Zn<sub>3</sub>Pd<sub>4</sub>Y (R-3m, #166)
functional: ML-r²SCAN
reflectance (550 nm): 55.1 %